Rough figures, taken from calculations and perturbed at random.

The relative energy for N-site substitution in the fourth GaN atomic layer (main interface site = 0) that approximate DFT-r2SCAN assigns to Se in place of N at the interface of AlN on GaN(0001) (2.85×10¹⁴ per cm²) is about 0.0 eV.
In the approximate DFT-r2SCAN description of AlN on (0001) GaN with S substitution for N at the interface (2.85×10¹⁴ per cm²), the energy for N-site substitution in the AlN interior with respect to the main interfacial site is 0.65 eV.
Approximate DFT-r2SCAN energy for Ga-site substitution in the GaN interior with respect to the main interfacial site for Fe substituting for Al or Ga at the Al0.25Ga0.75N/GaN(0001) interface (2.85×10¹⁴ per cm²): about 0.00 eV.
For As in place of Ge or Si at the interface of Si0.5Ge0.5 on Si(001) (1.69×10¹⁴ per cm²) (remark: the alloy is an ordered stand-in), the substitutional impurity energy in the second atomic plane of silicon, referenced to the principal interface site expected from approximate DFT-HSE06 is about 0.05 eV.
Method: approximate DFT-HSE06; property: solute energy relative to the main interface site (substituted for Ge, second atomic layer on the Si0.5Ge0.5 side); structure: an interfacial S_Ge or S_Si defect in the Si0.5Ge0.5/Si(001) heterostructure (1.69×10¹⁴ per cm²) (remark: the alloy is an ordered stand-in); value: -0.01 eV.
Within approximate DFT-r2SCAN, the ΔE vs. main interface site (Si site, Si0.5Ge0.5 atomic layer 1) for an interfacial Ga_Ge or Ga_Si defect in the Si0.5Ge0.5/Si(110) heterostructure (1.19×10¹⁴ per cm²) (remark: the alloy is an ordered stand-in) comes to about 0.09 eV.
Within the approximate DFT-HSE06 approximation, the total energy with the impurity replacing Si in the interior of Si minus that with it at the main interface site for substitutional Al on Ge or Si sites at the Si/Si0.75Ge0.25(001) heterointerface (1.66×10¹⁴ per cm²) (remark: the alloy is an ordered stand-in) takes the value 0.14 eV.
Within approximate DFT-r2SCAN, the energy for As-site substitution in the In0.5Al0.5As interior with respect to the main interfacial site for In0.5Al0.5As on (001) In0.5Ga0.5As with Sb substitution for As at the interface (1.44×10¹⁴ per cm²) comes to about 0.1 eV.
The table lists the approximate DFT-r2SCAN substitutional impurity energy in the second atomic plane of silicon, referenced to the principal interface site for P in place of Ge or Si at the interface of Ge on Si(001) (1.69×10¹⁴ per cm²) as about 0.00 eV.
For In0.5Al0.5As on (001) In0.5Ga0.5As with P substitution for As at the interface (1.44×10¹⁴ per cm²), we find the approximate DFT-r2SCAN site energy for As-site substitution in the third atomic plane of In0.5Ga0.5As (referenced to the main interfacial site) to be 0.02 eV.
For reference, the approximate DFT-HSE06 total energy with the impurity replacing Ge in the interior of Ge minus that with it at the main interface site for substitutional N on the Ge site at the GaAs/Ge(001) interface (1.55×10¹⁴ per cm²) is about 0.4 eV.
Method: approximate DFT-r2SCAN; property: E(interstitial in Si interior) − E(main interface site); structure: interstitial F at the Ge/Si(110) interface (1.59×10¹⁴ per cm²); value: -0.02 eV.
